Estimates, from a fitted model

ML-estimated band-gap energy [eV]:
Ag₂RbSe₄Ta | 2.0
Cs₃Bi₀.₂Sb₁.₈Br₉ | 2.5
Mo₀.₆₁W₀.₃₉S₂ | 2.0
Ba₀.₅Sr₀.₅Si₂ | 1.2
CaZrCdO4 | 4.5
O₃PdZn [R3̄] | 1.9
CsDy₀.₉₅Y₀.₀₅CdSe₃ | 2.5
In₁.₉₅Cu₀.₃Se₂.₇ | 1.2